Machine-learning estimates:

ML-r2SCAN meta-GGA run on B₂Eu₂O₅ (P2₁/c), calculated at 300 K finished: isotopically pure lattice thermal conductivity = 2.12 W/(m K)
ML-r2SCAN+rVV10 run on Cs4Ag2Sn3Bi2Te4Se8 (P-1), at 300 K finished: isotopically pure lattice thermal conductivity = 0.266 W/(m K)
ML-r2SCAN+rVV10 run on Cl₈NaRb₄Tl₃ (R3̄m) finished: hole mass = 3.9 m_e
ML-r2SCAN meta-GGA run on CLuN₅Ti₂ (C2/m) finished: bulk modulus = 153 GPa
ML-HSE06 hybrid DFT run on Cl₆Cs₂Zr(110) surface (Fm3̄m), from the bulk band edges finished: ionization energy = 8.25 eV
ML-r2SCAN meta-GGA run on AgIn5S8 (F-43m) finished: bulk modulus = 73 GPa
ML-r2SCAN meta-GGA run on (Sc,Te)Ox-inserted amorphous SiO₂/HfO₂ (inserted cations: 50% Sc, 50% Te) (remark: a learned potential made the glass; this method failed a lab check; the HfO2 is largely crystalline) finished: threshold shift = -0.478 V
ML-r2SCAN+rVV10 with HSE06 band edges run on C2/c SrGa4O7(110) on I-42d SiO2(100) finished: valence offset (film less substrate) = 1.20 eV